Predictions of a model fitted to DFT for possibly hypothetical materials

According to ML-r2SCAN with HSE06 band edges, the H self-interstitial ($\mathrm{H_{i}}$) in cotunnite-type magnesium dihydride (in the growth limit that most favours this defect) (remark: further charges may be stable) has a ΔH$_f$ (E$_F$ = E$_{VBM}$ + E$_g$/2) of 1.58 eV.
According to ML-r2SCAN with HSE06 band edges, a Mg substitutional on Al ($\mathrm{Mg_{Al}}$) in CdAl$_4$As$_4$Se (R3m) (in the growth limit that most favours this defect) (remark: further charges may be stable) has a ΔH$_f$ (E$_F$ = E$_{VBM}$ + E$_g$/2) of 0.45 eV.
According to an ML model of the study of a defect (r2SCAN, against HSE06's band edges, with one trapped carrier's self-interaction removed), a Sr vacancy defect ($\mathrm{v_{Sr}}$) in SrGa$_3$SiP$_5$ (P2$_1$) (remark: further charges may be stable) has a defect formation energy at mid-gap under the most favorable growth conditions of 1.23 eV.
According to ML-r2SCAN+rVV10 with HSE06 band edges, a Ba substitutional on K ($\mathrm{Ba_{K}}$) in RbKS (Pnma) (in the growth limit that most favours this defect) (remark: further charges may be stable) has a ΔH$_f$ (E$_F$ = E$_{VBM}$ + E$_g$/2) of -0.32 eV.
At the ML-r2SCAN with HSE06 band edges level, an Al substitutional on Sn ($\mathrm{Al_{Sn}}$) in BeSnAs$_2$ (I-42d) (in the growth limit that most favours this defect) (remark: further charges may be stable) shows a ΔH$_f$ (E$_F$ = E$_{VBM}$ + E$_g$/2) of -0.19 eV.
According to ML-r2SCAN with HSE06 band edges, an Al substitutional on Zn ($\mathrm{Al_{Zn}}$) in ScZn$_3$W$_4$N$_9$ (P1) (in the growth limit that most favours this defect) (remark: further charges may be stable) has a ΔH$_f$ (E$_F$ = E$_{VBM}$ + E$_g$/2) of 1.06 eV.
According to an ML model of the study of a defect (r2SCAN, against HSE06's band edges), Co on Ge's site in Ag2CdGeS4 (Pna21) (remark: further charges may be stable) has a defect formation energy at mid-gap under the most favorable growth conditions of 1.14 eV.
At the ML-r2SCAN with HSE06 band edges level, a Sc substitutional on Mg ($\mathrm{Sc_{Mg}}$) in magnesium carbodiimide (MgCN$_2$) (R-3m) (in the growth limit that most favours this defect) (remark: further charges may be stable) shows a ΔH$_f$ (E$_F$ = E$_{VBM}$ + E$_g$/2) of 1.41 eV.